Properties predicted by machine learning for possibly hypothetical materials

ML-r²SCAN+U gives Y3Cr2RhO9 (R-3m) an estimated smallest direct gap of 2.09 eV.

ML-r2SCAN meta-GGA gives Ni5AgP2 (Immm) an elastic stiffness C44 of 56.6 GPa.

ML-r²SCAN+rVV10 with HSE06 band edges predicts that F(Se) in ordered CdSe0.25S0.75 (Pmn21) (growth conditions giving the lowest defect formation energy) (remark: further charges may be stable) has a formation energy in the +1 charge state with the Fermi level at the valence band maximum of -0.43 eV.

ML-r²SCAN+rVV10 shifted to the HSE06 gap predicts that WH6C2OSF2 (P-1) has an E_onset (direct absorption, α = 1/μm) of 2.88 eV.

ML-r²SCAN+rVV10 gives Sr6PdN (C2/m) a N(E_F) of 0.62 per eV per atom.

ML-r2SCAN meta-GGA gives Sr2Pu3O8 (C2/m) a Curie–Weiss θ of 95 K.

ML-r2SCAN meta-GGA gives MnOs3Ni2 (P-3m1) a magnetization of 0.005 T.

ML-r²SCAN+rVV10 gives Bi2Sb2IrRhAu2 (P4/mmm) an unscreened Drude plasma frequency ħω_p of 5.18 eV.